# Learned estimates of DFT results

We ran ML-r²SCAN on Ti3N2 (R-3m) and found that its absorption of a small sphere in water (700 to 1350 nm) is 4.7 μm²/μm³.
We ran ML-r²SCAN on LaAs2Ru2Au3 (I4/mmm) and found that its absorption of a small sphere in water (700 to 1350 nm) is 5.1 μm²/μm³.
We ran ML-r²SCAN on Li8Ta4Ga3Pt (P4mm) and found that its absorption of a small sphere in water (700 to 1350 nm) is 4.8 μm²/μm³.
We ran ML-r²SCAN on ScInGe2 (P4/mmm) and found that its absorption of a small sphere in water (700 to 1350 nm) is 2.6 μm²/μm³.
When BaRhGa2 (Cmcm) is calculated with ML-r²SCAN, the absorption of a small sphere in water (700 to 1350 nm) is 5.8 μm²/μm³.
We ran ML-r²SCAN on Bi2CrRu (P4/mmm) and found that its absorption of a small sphere in water (700 to 1350 nm) is 4.4 μm²/μm³.
When Sc3Ga4Sn4 (P21/m) is calculated with ML-r²SCAN, the absorption of a small sphere in water (700 to 1350 nm) is 3.2 μm²/μm³.
When CaPdCuSn (F-43m) is calculated with ML-r²SCAN, the absorption of a small sphere in water (700 to 1350 nm) is 6.2 μm²/μm³.
When Ba2AlInO6 (P4/mmm) is calculated with ML-r²SCAN+U, the absorption of a small sphere in water (700 to 1350 nm) is 25 μm²/μm³.
We ran ML-r²SCAN+rVV10 on Zr12Ta8Ga5Te5S10 (Amm2) and found that its absorption of a small sphere in water (700 to 1350 nm) is 4.9 μm²/μm³.
When Bi6S2ON2 (C2/m) is calculated with ML-r²SCAN, the absorption of a small sphere in water (700 to 1350 nm) is 4.5 μm²/μm³.
We ran ML-r²SCAN on La24Zr21Ga2Cu14Ni6Rh7 (P-6m2) and found that its absorption of a small sphere in water (700 to 1350 nm) is 4.5 μm²/μm³.
When Ca3LaIn8 (R3m) is calculated with ML-r²SCAN, the absorption of a small sphere in water (700 to 1350 nm) is 4.3 μm²/μm³.
When ScSrPd (P-62m) is calculated with ML-r²SCAN, the absorption of a small sphere in water (700 to 1350 nm) is 6.6 μm²/μm³.
When Ni4Sn3Pd2Pt3Rh4 (Pmmm) is calculated with ML-r²SCAN, the absorption of a small sphere in water (700 to 1350 nm) is 3.6 μm²/μm³.
When NiPtCu4 (I4/mmm) is calculated with ML-r²SCAN, the absorption of a small sphere in water (700 to 1350 nm) is 4.1 μm²/μm³.